Surrogate-model predictions

Within ML-predicted r2SCAN+rVV10, Pm-3m MgAu(111) on Fm-3m SrF2(111) (remark: this method failed a lab check: work of separation) is found to have a work of separation of 0.6 J/m².